Calculated results with some random noise added

La substituting for Hf in monoclinic HfO2 was studied in approximate HSE06 (remark: the host may rearrange around La_Hf(+1)), where its E(+1/0) − E_VBM equals 0.18 eV.